Values estimated by a neural network for possibly hypothetical materials (not first-principles results)

[ML-r2SCAN+rVV10] P4132 Nb3Al2C(100) on Fm-3m MgS(100) (remark: this method failed a lab check): work of interfacial separation = 1.34 J/m2
[an ML model of a dielectric-dependent hybrid + SOC] SrHf0.5Sn0.5O3/lead titanate, strained to PbZrO3 (001) (remark: this method failed a lab check): Ev(first layer) - Ev(second layer) = -1.61 eV
[ML-DFT (r2SCAN)] YCo6Ge4 (Cmc21), (110) surface: E_surf = 1.61 J/m2
[ML-DFT (r2SCAN)] tetragonal HfAgZn4 (P4/mmm), (110) face: E_surf = 1.31 J/m2
[ML-r2SCAN+U+rVV10] monoclinic AgMoBr6 (C2/c): free-carrier plasma frequency = 0.88 eV
[ML-DD-RSH-CAM with spin-orbit coupling] tetragonal Mg5Tl2Al12Si5As4P20 (I-42m): predicted band gap = 2.00 eV
[ML-r2SCAN+rVV10] vanadium(110)/dinickel boride (112) (CuAl2 structure) stack (remark: this method failed a lab check): work of separation (WoS) = 5.16 J/m2
[ML-DFT (r2SCAN)] tetragonal Sc2Ga8Fe2CuNiRh (I-4), (102) face: WF = 4.23 eV
[ML-r2SCAN+rVV10] magnesium(0001)/magnesium carbonate (10−14) (calcite structure) stack (remark: this method failed a lab check): work of separation (WoS) = 0.38 J/m2
[ML-DFT (r2SCAN)] Fe2Se3 (C2/m), (010) surface: E_surf = 0.24 J/m2
[ML-DFT (r2SCAN)] tetragonal Th2COTe (I-4m2): static dielectric constant ε0 = 34.6
[ML-r2SCAN+rVV10] Ni3Sn4(100)/A15 tungsten(111) (remark: this method failed a lab check): work of interfacial separation = 4.69 J/m2